{"formula": "TiN(001) bonded to BaSO4(100)", "xc": "ML-r²SCAN+rVV10", "remark": "this method failed a lab check", "work of separation [J/m²]": 0.57}